Properties predicted by machine learning for possibly hypothetical materials.

With ML-r2SCAN+rVV10, we obtain for amorphous P11Se66Te23 (remark: a learned potential made the glass) a modulus of elasticity of 14.9 GPa.

With ML-r2SCAN+rVV10, we obtain for Hf₀.₅₆Zr₀.₄₄O₁.₈N₀.₁₄ glass (remark: a learned potential made the glass) a modulus of elasticity of 148 GPa.

Calculations on TeO₂–ZrO₂–Nb₂O₅ glass (58.2 mol% TeO₂, 39.8 mol% ZrO₂, 2 mol% Nb₂O₅) with ML-r2SCAN+rVV10 (remark: a learned potential made the glass) yield a modulus of elasticity of 61 GPa.

Calculations on W₂₉Ga₁₀Se₅₉S₂ glass (at.%) with ML-r2SCAN+rVV10 (remark: a learned potential made the glass) yield a modulus of elasticity of 45.6 GPa.

Calculations on glassy Co₅₆Y₂₀P₂₄ (at.%) with ML-r2SCAN (remark: a learned potential made the glass; the modulus is about 15% above a fully relaxed glass's) yield a modulus of elasticity of 123 GPa.

Calculations on Ta₂O₅–SiO₂–TiO₂–BaO glass (32.5 mol% Ta₂O₅, 37.1 mol% SiO₂, 18.5 mol% TiO₂, 11.9 mol% BaO) with ML-r2SCAN+rVV10 (remark: a learned potential made the glass) yield a modulus of elasticity of 77 GPa.

With ML-r2SCAN+rVV10, we obtain for SiO₂–Na₂O–In₂O₃ glass (84.4 mol% SiO₂, 8.7 mol% Na₂O, 6.9 mol% In₂O₃) (remark: a learned potential made the glass) a modulus of elasticity of 61 GPa.

Calculations on amorphous Ga66La18Sr11Ca5 oxynitride with 35% N with ML-r2SCAN+rVV10 (remark: a learned potential made the glass) yield a modulus of elasticity of 94 GPa.

Calculations on glassy Fe₁₀Na₉₀ (2.244 g/cm3) with ML-r2SCAN+rVV10 (remark: a learned potential made the glass) yield a modulus of elasticity of 27.2 GPa.

Calculations on Al₀.₆₂Zr₀.₂₆Hf₀.₀₈Si₀.₀₄O₀.₇₄N₀.₆₃ glass with ML-r2SCAN+rVV10 (remark: a learned potential made the glass) yield a modulus of elasticity of 168 GPa.

With ML-r2SCAN+rVV10, we obtain for Sn₁₀Si₁₅Te₇₅ glass (at.%) (remark: a learned potential made the glass) a modulus of elasticity of 18.9 GPa.

Calculations on amorphous Fe75B17W8 with ML-r2SCAN (remark: a learned potential made the glass; the modulus is about 15% above a fully relaxed glass's) yield a modulus of elasticity of 173 GPa.

With ML-r2SCAN+rVV10, we obtain for Si₀.₉₇W₀.₀₃O₀.₃₉N₁.₁ glass (remark: a learned potential made the glass) a modulus of elasticity of 215 GPa.

Calculations on Si₈₂As₁₈ glass (at.%) with ML-r2SCAN+rVV10 (remark: a learned potential made the glass) yield a modulus of elasticity of 85 GPa.

Calculations on B₃₂C₁₀Si₅₈ glass (2.315 g/cm3) with ML-r2SCAN+rVV10 (remark: a learned potential made the glass) yield a modulus of elasticity of 144 GPa.

With ML-r2SCAN+rVV10, we obtain for Nb₂O₅–GeO₂ glass (62.6 mol% Nb₂O₅, 37.4 mol% GeO₂) (remark: a learned potential made the glass) a modulus of elasticity of 61 GPa.

With ML-r2SCAN+rVV10, we obtain for Si₀.₄₄Mg₀.₂₆Y₀.₂Al₀.₁O₀.₂₈N₀.₈₈ glass (remark: a learned potential made the glass) a modulus of elasticity of 164 GPa.

Calculations on C₃₁H₉N₄₂Si₁₈ glass (2.138 g/cm3) with ML-r2SCAN+rVV10 (remark: a learned potential made the glass) yield a modulus of elasticity of 126 GPa.

With ML-r2SCAN, we obtain for Mo₅₈Si₄₂ glass (at.%) (remark: a learned potential made the glass; the modulus is about 15% above a fully relaxed glass's) a modulus of elasticity of 204 GPa.

With ML-r2SCAN+rVV10, we obtain for B₂O₃–BaO–K₂O–Al₂O₃ glass (39.5 mol% B₂O₃, 45 mol% BaO, 8.5 mol% K₂O, 7 mol% Al₂O₃) (remark: a learned potential made the glass) a modulus of elasticity of 40.2 GPa.

With ML-r2SCAN, we obtain for amorphous Ca79Mg10La11 (remark: a learned potential made the glass; the modulus is about 15% above a fully relaxed glass's) a modulus of elasticity of 18.2 GPa.

Calculations on B₁₀C₉₀ glass (2.254 g/cm3) with ML-r2SCAN+rVV10 (remark: a learned potential made the glass) yield a modulus of elasticity of 281 GPa.

Calculations on amorphous Ta62Ge18Ga12Hf8 oxide with ML-r2SCAN+rVV10 (remark: a learned potential made the glass) yield a modulus of elasticity of 88 GPa.

With ML-r2SCAN+rVV10, we obtain for Ge₇Si₈₈P₅ glass (at.%) (remark: a learned potential made the glass) a modulus of elasticity of 96 GPa.

Calculations on amorphous La57Al31B12 oxide with ML-r2SCAN+rVV10 (remark: a learned potential made the glass) yield a modulus of elasticity of 83 GPa.

With ML-r2SCAN+rVV10, we obtain for amorphous C30B39N13Si18 at 2.765 g/cm³ (remark: a learned potential made the glass) a modulus of elasticity of 316 GPa.

Calculations on In₂O₃–MgO glass (80.2 mol% In₂O₃, 19.8 mol% MgO) with ML-r2SCAN+rVV10 (remark: a learned potential made the glass) yield a modulus of elasticity of 111 GPa.

With ML-r2SCAN+rVV10, we obtain for As₄₀Ge₆₀ glass (remark: a learned potential made the glass) a modulus of elasticity of 59 GPa.

Calculations on amorphous Ta34Te66 with ML-r2SCAN+rVV10 (remark: a learned potential made the glass) yield a modulus of elasticity of 35.0 GPa.

With ML-r2SCAN+rVV10, we obtain for Ge₃₅Te₉S₅₆ glass (at.%) (remark: a learned potential made the glass) a modulus of elasticity of 19.3 GPa.

With ML-r2SCAN+rVV10, we obtain for SrO–HfO₂–Al₂O₃ glass (68.4 mol% SrO, 26.3 mol% HfO₂, 5.3 mol% Al₂O₃) (remark: a learned potential made the glass) a modulus of elasticity of 70 GPa.

Calculations on amorphous Pb21Te48Se31 with ML-r2SCAN+rVV10 (remark: a learned potential made the glass) yield a modulus of elasticity of 20.6 GPa.